Estimated by a model fitted to DFT

estimated hybrid DFT (HSE06) run on monoclinic hafnia (P2_1/c), C(i)–Ca(Hf) complex finished: binding energy (positive if they attract) (Ca_Hf(-2) + C_i(+4) → Ca_Hf–C_i(+2)) = 2.74 eV